Surrogate-model predictions

## tetragonal Y$_{2}$BiO$_{2}$ (101)/orthorhombic PdSi (011)
ML-estimated r²SCAN+rVV10 results
W$_{sep}$: 1.5 J/m^2

## Fm-3m La(100) on Fd-3m LaRu2(100)
ML-estimated r²SCAN+rVV10 results
W$_{sep}$: 3 J/m^2

## β′-NbRu (110)/tetragonal NbAs (001)
ML-estimated r²SCAN+rVV10 results
W$_{sep}$: 5.1 J/m^2

## Ti (0001)/Nb-ended Nb$_{2}$AlC (0001) (211 MAX type) stack
ML-estimated r²SCAN+rVV10 results
remark: this method has passed no lab check, and failed one on pairs that react
W$_{sep}$: 4.9 J/m^2

## hcp Tl (0001)/cubic ZrB$_{12}$ (110)
ML-estimated r²SCAN+rVV10 results
W$_{sep}$: 1.5 J/m^2

## hexagonal PtSn (10$\bar{1}$0)/B2 PrMg (100)
ML-estimated r²SCAN+rVV10 results
W$_{sep}$: 2.6 J/m^2

## Ce (111)/Mo$_{5}$Si$_{3}$ (101) (W5Si3 type) stack
ML-estimated r²SCAN+rVV10 results
remark: this method has passed no lab check, and failed one on pairs that react
W$_{sep}$: 3.4 J/m^2

## tetragonal Ta$_{4}$N$_{5}$ (100)/orthorhombic ScGe (111)
ML-estimated r²SCAN+rVV10 results
W$_{sep}$: 2.2 J/m^2

## perovskite Ti$_{3}$AlC (110)/tetragonal TaO$_{2}$ (110)
ML-estimated r²SCAN+rVV10 results
W$_{sep}$: 3.6 J/m^2

## hexagonal LaZn$_{5}$ (10$\bar{1}$0)/cubic VN (100)
ML-estimated r²SCAN+rVV10 results
W$_{sep}$: 1.7 J/m^2

## cubic TiW (110) [bcc (110)]/cubic YMg (100)
ML-estimated r²SCAN+rVV10 results
W$_{sep}$: 2.7 J/m^2

## orthorhombic Ag$_{5}$SbS$_{4}$ (010)/rhombohedral RbYS$_{2}$ (10$\bar{1}$4)
ML-estimated r²SCAN+rVV10 results
W$_{sep}$: 0.6 J/m^2

## Pm-3m YAg(100) on P-1 HfZrO4(001) [baddeleyite (001)]
ML-estimated r²SCAN+rVV10 results
remark: this method failed a lab check: work of separation
W$_{sep}$: 3.2 J/m^2

## Pm-3m NdZn(110) on Pm-3m Cu3Au(110)
ML-estimated r²SCAN+rVV10 results
W$_{sep}$: 2.9 J/m^2

## P3121 IrGe4(0001) on P-3m1 SrMg2N2(0001)
ML-estimated r²SCAN+rVV10 results
remark: this method failed a lab check: work of separation
W$_{sep}$: 1.8 J/m^2

## tetragonal CuAl$_{2}$ (101)/cubic TmMg (110)
ML-estimated r²SCAN+rVV10 results
W$_{sep}$: 2.5 J/m^2

## hexagonal Zr$_{5}$Al$_{3}$C (0001)/rhombohedral GaF$_{3}$ (0001)
ML-estimated r²SCAN+rVV10 results
remark: this method failed a lab check: work of separation
W$_{sep}$: 3.4 J/m^2

## hexagonal Pt$_{2}$Ge (10$\bar{1}$0)/cubic C (110)
ML-estimated r²SCAN+rVV10 results
remark: this method failed a lab check: work of separation
W$_{sep}$: 3.8 J/m^2

## monoclinic TaSe$_{3}$ (10$\bar{2}$)/bcc Nb (110)
ML-estimated r²SCAN+rVV10 results
W$_{sep}$: 2.7 J/m^2

## cubic BaF$_{2}$ (110)/hexagonal BeO (11$\bar{2}$0)
ML-estimated r²SCAN+rVV10 results
W$_{sep}$: 0.6 J/m^2

## L12 NbIr$_{3}$ (100)/tetragonal ZrO$_{2}$ (001)
ML-estimated r²SCAN+rVV10 results
remark: this method failed a lab check: work of separation
W$_{sep}$: 2.7 J/m^2

## orthorhombic FeAl$_{6}$ (111)/orthorhombic Si$_{2}$CN$_{4}$ (100)
ML-estimated r²SCAN+rVV10 results
remark: this method failed a lab check: work of separation
W$_{sep}$: 1.5 J/m^2

## P-3m1 Pd3P2S8(0001) on R-3m RbYS2(0001)
ML-estimated r²SCAN+rVV10 results
W$_{sep}$: 0.3 J/m^2

## Pm-3m Cu3Au(111) on P42/mnm RuO2(101)
ML-estimated r²SCAN+rVV10 results
W$_{sep}$: 1.8 J/m^2